ML-r²SCAN gives BeIr2Se4 [Fd-3m] a phonon cut-off frequency ν_max of 455 cm^-1.